Calculated results with some random noise added

With approximate HSE06, we obtain for the Ti-on-Hf substitution with the Al-on-Hf substitution as its nearest neighbour in monoclinic HfO2 a binding energy with the Fermi level at the conduction band's bottom of -0.26 eV.

With approximate HSE06, we obtain for interstitially diffusing Ge in the 0 charge state in SiC (4H) a migration enthalpy (within the (0 0 1) plane) of 2.73 eV.

Calculations on Si on Ga's site next to a vacancy of N in wurtzite GaN (space group P63mc) with approximate HSE06 yield a pair binding energy at total charge +2 of -1.52 eV.

Calculations on N in place of one O atom next to substitutional Y on the Al sublattice in α-Al2O3 (space group R-3c) with approximate HSE06 (remark: N_O–Y_Al(+4) may not be converged; the host may rearrange around N_O–Y_Al(+3); the host may rearrange around N_O–Y_Al(+4)) yield a depth of the +4/+3 level below the CBM of 8.19 eV.